Machine-learning estimates for materials that may not exist (not calculations).

PbSiTeO₆(2-1-12) slab [No. 149] / ML-DFT (r2SCAN) / E_surf: 0.82 J/m²
AlTa₃(100) slab [No. 221] / ML-DFT (r2SCAN) / E_surf: 2.44 J/m²
CaSbSe₂F(001) slab [No. 129] / ML-r²SCAN+rVV10 / E_surf: 0.26 J/m²
NiPtBe2 [Fm-3m], (110) surface / ML-r²SCAN+rVV10 / E_surf: 2.32 J/m²
LaZnBiO₄(101) slab [No. 21] / ML-r²SCAN+U / E_surf: 0.68 J/m²
AgH₉C₉N₉O₇(101) slab [No. 4] / ML-DFT (r2SCAN) / E_surf: 0.11 J/m²
Lu₂HfN₃(010) slab [No. 71] / ML-DFT (r2SCAN) / E_surf: 1.47 J/m²
Ta₄Au₅As₅(112) slab [No. 82] / ML-DFT (PBEsol) / E_surf: 1.04 J/m²